Rough figures, taken from calculations and perturbed at random

ordered Hf₀.₅Zr₀.₅O₂ (Pc), complex of a lanthanum-for-zirconium substitution and a scandium-for-hafnium substitution, long-range-ordered alloy by approximate DFT-HSE06 -> pairing energy for La_Zr[0] + Sc_Hf[0] -> (La_Zr-Sc_Hf)[0] (positive = bound) 0.73 eV